Estimated by a model fitted to DFT

compound; theory; remark; W_sep [J m⁻²]
Ag2BaSnS4(010) with a trigonal La2O3(0001) overlayer; estimated r2SCAN+rVV10; -; 0.74
Al(111)–Co2Si-type Ni2Si(101) interface; estimated r2SCAN+rVV10; this method has passed no lab check, and failed one on pairs that react; 3.13
CuCl(110) with a CaI2(0001) overlayer; estimated r2SCAN+rVV10; -; 0.2
ZrSe3(001) with a Ca3Ti2O7(100) overlayer; estimated r2SCAN+rVV10; -; 0.43
ErAs(100) with a NiGe(101) overlayer; estimated r2SCAN+rVV10; -; 1.87
Im-3m Cs(111) on Pm-3m TiTc(111); estimated r2SCAN+rVV10; -; 0.97
Ti2O3(01-12) with a ScPd3(111) overlayer; estimated r2SCAN+rVV10; -; 2.32
Nb4AlC3(0001) with a LuIr2(100) overlayer; estimated r2SCAN+rVV10; -; 4.68
ZnAl2Te4(100) with a cubic TaN(100) overlayer; estimated r2SCAN+rVV10; this method failed a lab check: work of separation; 0.53
Zn3Mo2O9(001) with an In(110) overlayer; estimated r2SCAN+rVV10; this method failed a lab check: work of separation; 0.47
Ge2As2Te5(0001) with a Ru(0001) overlayer; estimated r2SCAN+rVV10; this method failed a lab check: work of separation; 1.98
ScAl3(111) with an InBi(102) overlayer; estimated r2SCAN+rVV10; -; 1.05